Estimates for ideal, clean interfaces

formula  method  remark  result
Os(0001) on an orthorhombic perovskite-type SrSnO₃(001) substrate  ML-predicted r²SCAN+rVV10  this method failed a lab check: a work of adhesion's change between two substrates  reversible work per unit area to separate the interface into two free surfaces 2.1 J m⁻²
PdTe(101̄0)/BeO(101̄0) stack  ML-predicted r²SCAN+rVV10  this method failed a lab check: work of separation  work per unit area to separate the interface into two free surfaces 0.3 J m⁻²
TaNi₂(112)/Nb(110) stack  ML-predicted r²SCAN+rVV10  -  work per unit area to separate the interface into two free surfaces 4.5 J m⁻²
TaB(010)/Pd(100) stack  ML-predicted r²SCAN+rVV10  -  work per unit area to separate the interface into two free surfaces 5.3 J m⁻²
YPd₃(111)/FeNi₃(111) stack  ML-predicted r²SCAN+rVV10  -  work per unit area to separate the interface into two free surfaces 3.4 J m⁻²
HfTe₂(0001)/Ta₃B₂(111) stack  ML-predicted r²SCAN+rVV10  -  work per unit area to separate the interface into two free surfaces 1.3 J m⁻²
Co₂MnSi(110)/orthorhombic CaSnO₃(100) stack  ML-predicted r²SCAN+rVV10  this method failed a lab check: work of separation  work per unit area to separate the interface into two free surfaces 1.9 J m⁻²
Ba(110) on an anti-anatase-type Mo₂N(101) substrate  ML-predicted r²SCAN+rVV10  this method has passed no lab check, and failed one on pairs that react  reversible work per unit area to separate the interface into two free surfaces 2.4 J m⁻²
Sc(0001) on a ζ-Fe2N-type W₂C(101) substrate  ML-predicted r²SCAN+rVV10  this method has passed no lab check, and failed one on pairs that react  reversible work per unit area to separate the interface into two free surfaces 4.4 J m⁻²
PbSe(100)/KrF₂(101) stack  ML-predicted r²SCAN+rVV10  -  work per unit area to separate the interface into two free surfaces 1.5 J m⁻²
Fm-3m HfN(100) on P4/nmm BaHfN2(001)  ML-predicted r²SCAN+rVV10  this method failed a lab check: work of separation  work per unit area to separate the interface into two free surfaces 0.8 J m⁻²
Dy(0001)/TaMoN(001) stack  ML-predicted r²SCAN+rVV10  -  work per unit area to separate the interface into two free surfaces 2.6 J m⁻²